Estimated by a model fitted to DFT

estimated r2SCAN+rVV10 predicts that NiAs(10-10) on an YNi2(111) substrate has an ideal work of separation (W_sep) of 3.17 J m⁻².
estimated r2SCAN+rVV10 gives R-3m Sb(0001) on Fm-3m Al(100) an ideal work of separation (W_sep) of 0.71 J m⁻².
estimated r2SCAN+rVV10 gives HfMo2(110) on a MgSiN2(010) substrate (remark: this method failed a lab check: work of separation) an ideal work of separation (W_sep) of 2.78 J m⁻².
estimated r2SCAN+rVV10 gives NbSe2(0001) on a CaS(100) substrate (remark: this method failed a lab check: work of separation) an ideal work of separation (W_sep) of 0.4 J m⁻².
estimated r2SCAN+rVV10 gives LaPt2(111) on an IrSi(010) substrate an ideal work of separation (W_sep) of 3.33 J m⁻².
estimated r2SCAN+rVV10 predicts that Ta2O5(100) on a Cu2ZnSiS4(010) substrate has an ideal work of separation (W_sep) of 0.42 J m⁻².
estimated r2SCAN+rVV10 gives Sm(0001) on a TbHg(110) substrate an ideal work of separation (W_sep) of 2.15 J m⁻².
estimated r2SCAN+rVV10 gives TaB(010) on a Zn(0001) substrate an ideal work of separation (W_sep) of 3.61 J m⁻².
estimated r2SCAN+rVV10 gives Sn(101) on a CdBr2(0001) [4H polytype] substrate (remark: this method failed a lab check: work of separation) an ideal work of separation (W_sep) of 0.27 J m⁻².
estimated r2SCAN+rVV10 gives the Fe(110)/InTaO4(−111) (wolframite type) interface (remark: this method failed a lab check: a work of adhesion's change between two substrates) a separation work of 1.72 J m⁻².
estimated r2SCAN+rVV10 gives Hf2Ge(101) on a RbNdSe2(10-14) substrate (remark: this method failed a lab check: work of separation) an ideal work of separation (W_sep) of 1.17 J m⁻².
estimated r2SCAN+rVV10 predicts that P4/mmm TiAl(110) on Pnma SrZrO3(101) (remark: this method failed a lab check: work of separation) has an ideal work of separation (W_sep) of 2.02 J m⁻².
estimated r2SCAN+rVV10 gives the Pb(001)/ZnWO4(010) (wolframite type) interface (remark: this method failed a lab check: a work of adhesion's change between two substrates) a separation work of 0.43 J m⁻².
estimated r2SCAN+rVV10 predicts that the AgMg(110)/Al-ended V2AlC(0001) (211 MAX type) interface (remark: this method has passed no lab check, and failed one on pairs that react) has a separation work of 2.38 J m⁻².
estimated r2SCAN+rVV10 gives LaGa2(0001) on a TaC(100) substrate an ideal work of separation (W_sep) of 1.93 J m⁻².
estimated r2SCAN+rVV10 gives SrMg2As2(0001) on a Sb2Te3(0001) substrate an ideal work of separation (W_sep) of 0.53 J m⁻².